{"formula": "CaAg8Mg15Ga8S32", "sg": "I-4", "case": "(211) surface", "xc": "ML-DFT (r2SCAN)", "E_surf [J/m2]": 0.67}
{"formula": "MoPt₃P₅ (112̄0) surface", "sg": "P3m1, #156", "xc": "an ML model of the study of adsorption in HSE06 (starting from r2SCAN's structures)", "energy of adsorption of OH from the Heyd–Scuseria–Ernzerhof (HSE06) functional [eV]": -0.56}
{"formula": "TaSn2", "sg": "P6222", "case": "Sn and Ta on each other's sites, charge: 0", "xc": "ML-DFT (r2SCAN)", "energy required to interchange two atoms on nearby lattice sites [eV]": 2.69}
{"formula": "Ni₈Co (224̄3) surface", "sg": "R3̄, #148", "xc": "ML-DFT (r2SCAN)", "WF [eV]": 4.76}
{"formula": "ordered Cd₁.₅Hg₀.₅AgPt₂S₅", "sg": "R32, #155", "xc": "ML-hybrid DFT (HSE06)", "estimated bandgap [eV]": 1.02}
{"formula": "CaZr2Pd9", "sg": "P4/mmm", "xc": "ML-DFT (r2SCAN)", "bulk modulus B_0 [GPa]": 154}
{"formula": "Ca3Au4Al4", "sg": "Immm", "case": "(103) surface", "xc": "ML-DFT (r2SCAN)", "WF [eV]": 3.56}
{"formula": "Li₂SmGa₆P₅N₈", "sg": "Cmc2₁, #36", "case": "(Sm_Ga + Ga_Sm) defect complex, charge: 0", "xc": "ML-DFT (r2SCAN)", "energy required to interchange two atoms on nearby lattice sites [eV]": 3.02}
{"formula": "face-centered cubic gold", "case": "dilute solid solution of manganese", "xc": "ML-DFT (r2SCAN)", "E_sol relative to the pure solute element [eV]": -0.88}
{"formula": "amorphous Si57Ta24La19 oxynitride with 63% N", "xc": "ML-r2SCAN+rVV10", "remark": "a learned potential made the glass", "formation energy [eV per atom]": -1.94}
{"formula": "Nb₃Al₈Cu₄Ir₅W", "sg": "Pmmm, #47", "case": "neutral niobium vacancy, Nb-rich", "xc": "ML-DFT (r2SCAN)", "formation energy [eV]": 2.04}
{"formula": "Cs₇AsTe₂", "sg": "P1̄, #2", "xc": "ML-r2SCAN+rVV10", "estimated bandgap [eV]": 0.62}